Machine-learning estimates, not calculations

At the ML-estimated HSE06 level, an extra Ni atom between lattice sites immediately neighbouring an interstitial C atom in silicon shows a reaction energy gain for C_i(+1) + Ni_i(0) → C_i–Ni_i(+1) of 0.73 eV.